Machine-learning estimates (not simulated directly):

ML-r2SCAN+rVV10 with HSE06 band edges gives the ML ZrS2/Sb(0001) interface (remark: this method failed a lab check) an electron injection barrier of 0.3 eV.
ML-r2SCAN+rVV10 with HSE06 band edges predicts that the ML Bi2Te3/Ti(0001) interface (remark: this method failed a lab check) has an electron injection barrier of -0.6 eV.
ML-r2SCAN+rVV10 with HSE06 band edges predicts that the ML WS2/Sb(0001) interface (remark: this method failed a lab check) has an electron injection barrier of 0.4 eV.
ML-r2SCAN+rVV10 with HSE06 band edges gives monolayer ZrSe3 on Hf(0001) (remark: this method failed a lab check) an electron injection barrier of 0.1 eV.
ML-r2SCAN+rVV10 with HSE06 band edges predicts that the ML α-In2Se3 (tetrahedral In down)/Sb(01-12) interface (remark: this method failed a lab check) has an electron injection barrier of 0.4 eV.
ML-r2SCAN+rVV10 with HSE06 band edges predicts that the ML α-In2Se3 (octahedral In down)/NiAl(110) interface (remark: this method failed a lab check) has an electron injection barrier of -0.1 eV.
ML-r2SCAN+rVV10 with HSE06 band edges predicts that the ML GeSe/Ca2N interface (remark: this method failed a lab check) has an electron injection barrier of 0.8 eV.
ML-r2SCAN+rVV10 with HSE06 band edges predicts that the ML BiOI/TiSe2 interface (remark: this method failed a lab check) has an electron injection barrier of 0.6 eV.
ML-r2SCAN+rVV10 with HSE06 band edges predicts that monolayer InSe on VS2 (remark: this method failed a lab check) has an electron injection barrier of 1.4 eV.
ML-r2SCAN+rVV10 with HSE06 band edges predicts that the ML SnSe2/TiC(100) interface (remark: this method failed a lab check) has an electron injection barrier of 0.1 eV.
ML-r2SCAN+rVV10 with HSE06 band edges gives the ML HfSe2/Tl(10-10) interface (remark: this method failed a lab check) an electron injection barrier of 0.2 eV.
ML-r2SCAN+rVV10 with HSE06 band edges predicts that the ML GaTe/MoSi2(110) interface (remark: this method failed a lab check) has an electron injection barrier of 0.5 eV.